Crystal  Symmetry  Case  Theory  Remark  Result
KLiSe  P4/nmm  substitutional As on the Se site  an ML model of the study of a defect (r²SCAN+rVV10, against HSE06's band edges)  further charges may be stable  defect's formation energy in mid-gap, under the growth that favours it 0.6 eV
Ho4MnAl12Fe3Ir  P4/mmm  -  ML-r2SCAN meta-GGA  4f levels left out  predicted band gap 0.0 eV
zircon-type gadolinium vanadate (100)/tetragonal barium ditelluride (101)  -  -  ML-r²SCAN+rVV10 with HSE06 band edges  4f levels left out  valence offset (film less substrate) -3.7 eV
SrY3In4  P4/mmm  -  ML-r²SCAN, quasi-harmonic to first order  -  mean linear thermal expansion at 300 K by r2SCAN 15 10⁻⁶/K
Sm6TeO12  R-3  (0001) surface  ML-r2SCAN meta-GGA  4f levels left out  ionization potential 6.1 eV
Cr3N2O2F11  C2/c  -  ML-r²SCAN+rVV10  -  shear modulus 24 GPa
CoAs3  Im-3  As vacancy, in the growth that favours it most  ML-r²SCAN with HSE06 band edges  further charges may be stable  formation energy with Fermi level in mid gap 2.4 eV
InCoN2  I-42d  -  ML-r2SCAN meta-GGA  -  mean linear thermal expansion at 300 K 4 ppm/K
Sc2RuAg  P4/mmm  -  ML-r2SCAN meta-GGA  -  bulk modulus 110 GPa
Zr3U2O10  C2/m  (10-1) surface  ML-r2SCAN meta-GGA  -  surface energy 1.1 J/m2
YCuSiBi  P4/nmm  (113) surface  ML-r²SCAN+rVV10  -  surface energy 1.0 J/m2
amorphous Mg24Si17.4O58.7  -  -  ML-r2SCAN meta-GGA  a learned potential made the glass  predicted gap with tail states 4.2 eV
La6Mn2ON  Fm-3m  -  ML-r²SCAN+rVV10  -  formation energy -0.9 eV/atom
Nb4Ge3P2O21  R32  -  ML-r2SCAN meta-GGA  -  electronic permittivity 3.6
Fm-3m LiI(100) on Cmc21 Bi2SiO5(100)  -  -  ML-r²SCAN+rVV10 with HSE06 band edges  -  valence offset (film less substrate) 1.6 eV
Er6Sr16Sc7  Fm-3m  -  ML-r2SCAN meta-GGA  -  plasma frequency 1.2 eV
Fe2O(VO3)4  C2  (001) surface  ML-r²SCAN+U+rVV10  -  ionization potential 8.2 eV
Tl2Au3(PO4)3  C2/c  -  ML-r2SCAN meta-GGA  -  hole mass 4 m_e
RbSb(CO3)2  C2/c  (001) surface, from the bulk band edges  ML-r2SCAN meta-GGA  -  ionization potential 6.3 eV
amorphous alumina/crystalline Hf3WC4 interface, interfacial oxygen 4.5 nm⁻²  -  -  ML-r2SCAN meta-GGA  a learned potential made the glass; this method failed a lab check  effective work function 3.9 eV
Ga3Sr on amorphous SiO2  -  -  ML-r2SCAN meta-GGA  a learned potential made the glass  unrelaxed work of separation 1.5 J/m²
K3BaYZrSb4  P1  (01-1) surface  an ML model of the study of adsorption in HSE06 (starting from r²SCAN+rVV10's structures)  -  adsorption energy of CO by HSE06 -0.6 eV
Sc2RuGa4B2  Pmmn  -  ML-DFT (PBEsol)  -  resistivity at 300 K 50 μΩ cm
NbPt6In  P4/mmm  (001) surface  ML-r2SCAN meta-GGA  -  work function 4.5 eV